Estimates, from a fitted model

Each compound, then its ML-estimated band gap [electron volts]
K2Ca0.8Ba0.2V2O7: 3.20
NaEuS2O8: 2.94
CuVN2: 0.82
ErP0.2V0.8O4: 3.68
CoP2.91As0.09: 0.41
In2Sr0.6Mg0.4Te4: 1.28
BaAg2SiS4: 2.40
Fe0.75Mn0.25Ru2O6: 0.54